Machine-learning estimates, not calculations

Q: What does ML-r2SCAN+rVV10 give for a P6/mmm YB2(11-20)/R-3m RbHoO2(10-14) stack (remark: this method failed a lab check: work of separation)?
A: The work of separation is 1.28 J/m².

Task: estimate the ML-r2SCAN+rVV10 result for Os(0001) in contact with LaOCl(001) (matlockite type) (remark: this method failed a lab check: a work of adhesion's change between two substrates).
Answer: work of separation 0.67 J/m²

Task: estimate the ML-r2SCAN+rVV10 result for Pm-3m ScPt3(100) on Cmcm CrB(111).
Answer: work of separation 4.12 J/m²

Task: estimate the ML-r2SCAN+rVV10 result for P42/mnm RuO2(101) on Pm-3m CuAu3(100).
Answer: work of separation 1.66 J/m²

Q: What does ML-r2SCAN+rVV10 give for Pb(001) on CoSi(110) (FeSi structure) (remark: this method has passed no lab check, and failed one on pairs that react)?
A: The work of separation is 1.25 J/m².

Q: What does ML-r2SCAN+rVV10 give for Bi(0001) in contact with B-terminated YB2(0001) (aluminium diboride type) (remark: this method has passed no lab check, and failed one on pairs that react)?
A: The work of separation is 1.44 J/m².

Q: What does ML-r2SCAN+rVV10 give for an I-43d Y2C3(100)/Fm-3m NdSe(100) stack?
A: The work of separation is 1.3 J/m².

Q: What does ML-r2SCAN+rVV10 give for an I-42m Ag2BaGeS4(100)/R-3m Sr2NI(0001) stack?
A: The work of separation is 0.64 J/m².

Q: What does ML-r2SCAN+rVV10 give for CuZn(110) in contact with Mo-terminated MoB2(0001) (rhombohedral MoB2 type) (remark: this method has passed no lab check, and failed one on pairs that react)?
A: The work of separation is 3.91 J/m².

Task: estimate the ML-r2SCAN+rVV10 result for a Pm-3m SrHg(100)/P6/mmm YSi2(10-11) stack.
Answer: work of separation 1.49 J/m²

Task: estimate the ML-r2SCAN+rVV10 result for an I4/mmm Pt2Si(100)/P6_3/mcm Hf5Ge3(10-11) stack.
Answer: work of separation 3.47 J/m²

Task: estimate the ML-r2SCAN+rVV10 result for Ta(110) in contact with TiC(001) (rock salt type) (remark: this method has passed no lab check, and failed one on pairs that react).
Answer: work of separation 4.17 J/m²

Q: What does ML-r2SCAN+rVV10 give for a Fm-3m ScB12(111)/P6/mmm ThIr5(0001) stack?
A: The work of separation is 6.53 J/m².

Q: What does ML-r2SCAN+rVV10 give for a Pm-3m LaMg(110)/Fd-3m Si(111) stack (remark: this method failed a lab check: work of separation)?
A: The work of separation is 2.86 J/m².

Task: estimate the ML-r2SCAN+rVV10 result for a Pm-3m LaPb3(111)/Pm-3n W(111) stack.
Answer: work of separation 3.21 J/m²

Q: What does ML-r2SCAN+rVV10 give for Pm-3m PrCd(110) on Fm-3m HfC(100)?
A: The work of separation is 2.03 J/m².

Q: What does ML-r2SCAN+rVV10 give for a Fd-3m HfMo2(100)/Fm-3m LaMg3(100) stack?
A: The work of separation is 3.44 J/m².

Q: What does ML-r2SCAN+rVV10 give for a P4_2/mnm RuO2(100)/P4_2/mnm TiO2(100) stack (remark: this method failed a lab check: work of separation)?
A: The work of separation is 2.74 J/m².

Task: estimate the ML-r2SCAN+rVV10 result for an Immm V3B4(001)/I4/mmm ZrAl3(101) stack.
Answer: work of separation 4.01 J/m²

Q: What does ML-r2SCAN+rVV10 give for Fm-3m Ag(110) on P63/mmc SrAgP(10-10) (remark: this method failed a lab check: work of separation)?
A: The work of separation is 1.31 J/m².

Q: What does ML-r2SCAN+rVV10 give for a Fm-3m PbS(100)/Pa-3 PtP2(100) stack?
A: The work of separation is 1.25 J/m².

Q: What does ML-r2SCAN+rVV10 give for a Pm-3m Ni3Si(100)/P6_3/mmc Os(10-10) stack?
A: The work of separation is 5.57 J/m².

Q: What does ML-r2SCAN+rVV10 give for Pb(111) in contact with AlF3(10−10) (rhombohedral trifluoride type) (remark: this method failed a lab check: a work of adhesion's change between two substrates)?
A: The work of separation is 0.22 J/m².

Q: What does ML-r2SCAN+rVV10 give for Tl(0001) on S-ended Ti2SC(0001) (211 MAX structure) (remark: this method has passed no lab check, and failed one on pairs that react)?
A: The work of separation is 1.13 J/m².

Q: What does ML-r2SCAN+rVV10 give for Pnma BiF3(100) on P63mc CdSe(0001)A?
A: The work of separation is 0.58 J/m².

Task: estimate the ML-r2SCAN+rVV10 result for an I4/mcm Ta2B(001)/Pm-3m BaSnO3(100) stack (remark: this method failed a lab check: work of separation).
Answer: work of separation 3.53 J/m²

Task: estimate the ML-r2SCAN+rVV10 result for I4/m Hf5Te4(110) on P63/mmc InSe(0001) (remark: this method failed a lab check: work of separation).
Answer: work of separation 0.53 J/m²

Task: estimate the ML-r2SCAN+rVV10 result for P6/mmm ThIr5(10-10) on P63/mmc Li3P(0001) (remark: this method failed a lab check: work of separation).
Answer: work of separation 1.75 J/m²

Q: What does ML-r2SCAN+rVV10 give for P4/nmm TaMoN(001) on P63/mmc Zr(0001)?
A: The work of separation is 3.3 J/m².

Task: estimate the ML-r2SCAN+rVV10 result for Pm-3n V3Si(110) on Pm-3m LuPd(110).
Answer: work of separation 3.35 J/m²

Q: What does ML-r2SCAN+rVV10 give for an I4/m Ti5Te4(110)/P2_1/c Bi2O3(010) stack (remark: this method failed a lab check: work of separation)?
A: The work of separation is 0.56 J/m².

Q: What does ML-r2SCAN+rVV10 give for a Pnma PdGe(111)/P-3m1 TiTe2(0001) stack?
A: The work of separation is 1.01 J/m².